{"compound": "La3Pd2TaO9", "space_group": "P21/c", "method": "ML-DFT (r2SCAN)", "effective hole mass [m_0]": 4.7}
{"compound": "MnMg2Sr6As6", "space_group": "P63", "method": "ML-DFT (r2SCAN)", "B0 [GPa]": 43.6}
{"compound": "Cmcm BaPd(010) on P-31m Ta2N(10-10)", "method": "ML-r²SCAN+rVV10", "remark": "this method failed a lab check", "work of separation W_sep [J m⁻²]": 1.86}
{"compound": "MnHg4Se5", "space_group": "R3m", "method": "ML-hybrid DFT (HSE06)", "predicted Eg [eV]": 0.17}
{"compound": "Ni2YSrAs2", "space_group": "Immm", "method": "ML-hybrid DFT (HSE06)", "predicted Eg [eV]": 0.00}
{"compound": "CaSe2O6", "space_group": "P21/c", "method": "ML-hybrid DFT (HSE06)", "electronic part of the relative permittivity (εel)": 3.02}
{"compound": "La7YCuSi8Ag7", "space_group": "Imm2", "method": "ML-DFT (r2SCAN)", "B0 [GPa]": 79}
{"compound": "H2Te2Se", "space_group": "R-3m", "system": "(01-12)-oriented surface", "method": "ML-r²SCAN+rVV10", "IP [eV]": 5.04}
{"compound": "RhGaO3", "space_group": "P63/mmc", "system": "(10-10) surface", "method": "an ML model of the study of adsorption in HSE06 (starting from r²SCAN's structures)", "energy of fluorine adsorption with the Heyd–Scuseria–Ernzerhof (HSE06) functional [eV]": 0.09}
{"compound": "RbTbFeSe3", "space_group": "R-3m", "method": "ML-r²SCAN+rVV10", "remark": "without LO-TO splitting", "maximum zone-center phonon frequency (no LO-TO splitting) [cm^-1]": 235}
{"compound": "Be2Fe on Si(110), with segregated Hf", "method": "ML-r²SCAN with HSE06 band edges", "remark": "this method failed a lab check", "barrier height ΦBn [eV]": 0.32}
{"compound": "LaP3", "space_group": "Im-3", "system": "missing lanthanum atom (v_{La}), growth conditions most conducive to defect formation", "method": "ML-r²SCAN with HSE06 band edges", "remark": "further charges may be stable", "defect formation energy at mid-gap [eV]": 2.67}
{"compound": "trigonal SrZn2As2 (10-11)/orthorhombic SrBi2Ta2O9 (100)", "method": "ML-r²SCAN+rVV10 with HSE06 band edges", "band offset VBM(SrZn2As2) − VBM(SrBi2Ta2O9) [eV]": 3.28}
{"compound": "Zr3Ga3Fe4Cu2B2", "space_group": "P4/mmm", "system": "B migration by the vacancy mechanism, path: the easiest", "method": "ML-r²SCAN on a learned potential's paths", "activation energy for migration [eV]": 2.32}
{"compound": "a-Ge0.31As0.1Sb0.22Se0.37", "method": "ML-r²SCAN with HSE06's shift", "remark": "a learned potential made the glass; this method failed a lab check", "predicted optical band gap Eg from the Tauc plot [eV]": 0.62}
{"compound": "ZrAgTlS3", "space_group": "Cmcm", "system": "(010)-oriented surface", "method": "ML-DFT (r2SCAN)", "IP [eV]": 4.39}
{"compound": "Sn3Br2F2", "space_group": "I-42d", "method": "ML-GW (G0W0 from r²SCAN)", "predicted Eg [eV]": 3.06}
{"compound": "YTl2Se4O15", "space_group": "Pc", "method": "ML-r²SCAN+rVV10", "B0 [GPa]": 36.2}
{"compound": "ordered Mg0.5Zn0.5Se0.5S0.5", "space_group": "R3m", "system": "samarium substitutional on zinc (Sm_{Zn}), growth conditions most conducive to defect formation", "method": "ML-r²SCAN with HSE06 band edges", "remark": "further charges may be stable", "defect formation energy at mid-gap [eV]": 1.16}
{"compound": "Si2HgH2O3F6", "space_group": "P2", "system": "vacancy-mediated fluorine self-diffusion, ion charge: -1, path: the easiest", "method": "ML-r²SCAN on a learned potential's paths", "activation energy for migration [eV]": 0.51}
{"compound": "GaSr3As3", "space_group": "P21/m", "method": "ML-r²SCAN+rVV10", "B0 [GPa]": 42.7}
{"compound": "Ta3ScNa6Si6O24", "space_group": "P1", "method": "ML-hybrid DFT (HSE06)", "predicted Eg [eV]": 5.58}
{"compound": "Zr2Y3Te2Sb", "space_group": "Cmcm", "system": "(001)-oriented surface", "method": "ML-DFT (r2SCAN)", "workfunction [eV]": 3.21}
{"compound": "Ta4SiN3", "space_group": "P63/mmc", "method": "ML-DFT (r2SCAN)", "electron-phonon resistivity at 300 K [micro-ohm cm]": 56}
{"compound": "NbMg2N3", "space_group": "Amm2", "system": "neutral missing nitrogen atom (v_{N}), under nitrogen-rich conditions", "method": "ML-DFT (r2SCAN)", "E_form [eV]": 3.27}
{"compound": "Y2GeBr2", "space_group": "P-3m1", "method": "ML-r²SCAN+rVV10", "ΔHf [eV per atom]": -1.71}
{"compound": "RuScAg2O5", "space_group": "P21/c", "method": "ML-DFT (r2SCAN)", "predicted Eg [eV]": 0.64}
{"compound": "Bi2OSe2", "space_group": "Cmc21", "system": "for T = 300 K", "method": "ML-DFT (r2SCAN)", "lattice contribution to thermal conductivity in the isotopically pure limit [W/(m K)]": 1.01}
{"compound": "graphite–α-In2Se3 monolayer (octahedral In down) interface", "method": "ML-r²SCAN+rVV10 with HSE06 band edges", "remark": "this method failed a lab check", "barrier height ΦBn [eV]": -0.17}
{"compound": "AlIrTh", "space_group": "P3112", "method": "ML-DFT (r2SCAN)", "ΔHf [eV per atom]": -0.98}
{"compound": "Ga2RhNi", "space_group": "I4/mmm", "method": "ML-DFT (r2SCAN)", "plasma frequency ωp [eV]": 5.76}
{"compound": "Zn2TiO4 (dizinc titanate)", "space_group": "P4122", "method": "ML-DFT (r2SCAN)", "electronic part of the relative permittivity (εel)": 4.85}